formula & symmetry & case & theory & remark & result \\
\hline
cubic ZrN(100) contact on cubic GaN(100), lattice match 3 & - & - & ML-r2SCAN+rVV10 with HSE06 band edges & this method failed a lab check & electron barrier 1.10 eV \\
1L-ZrSe$_2$ in contact with Y(10$\bar{1}$0) & - & - & ML-r2SCAN+rVV10 & - & unrelaxed work of separation 2.38 J/m² \\
Hf5Ga3 on InGaP2(110) & - & - & ML-r2SCAN with HSE06 band edges & this method failed a lab check & electron barrier 0.74 eV \\
monoclinic BiSe$_2$(100)/cubic SiC$_2$N$_4$(100) stack & - & - & ML-r2SCAN+rVV10 with HSE06 band edges & - & valence offset (film less substrate) 1.61 eV \\
Li6AgAl2 & R-3m & (11-23) surface & ML-DFT (r2SCAN) & - & work function 3.19 eV \\
MoB(112) (α-MoB type) covered by Cu(001) & - & - & ML-r2SCAN+rVV10 & this method failed a lab check & work of separation 3.60 J/m² \\
Zn2Hg3Se5 & I-4m2 & (100) surface, from the bulk band edges & ML-hybrid DFT (HSE06) & - & ionization potential 5.78 eV \\
tetragonal TaO$_2$(100) contact on benitoite-type BaTiSi$_3$O$_9$(0001) & - & - & ML-r2SCAN+rVV10 with HSE06 band edges & this method failed a lab check & electron barrier 1.20 eV \\